Properties predicted by machine learning for real and hypothetical materials

1L-PtSe$_2$ on an Au(111) electrode by ML-r²SCAN+rVV10 with HSE06 band edges (remark: this method failed a lab check) → electron barrier 0.80 eV
1L-MoS$_2$ on an In(101) electrode by ML-r²SCAN+rVV10 with HSE06 band edges (remark: this method failed a lab check) → electron barrier 0.24 eV